Estimates from a network trained on simulations for known or invented materials (not calculations)

At the ML-r2SCAN meta-GGA level, CoCrSc10Mg4 [P4/mmm, no. 123] shows a TCW of 331 K.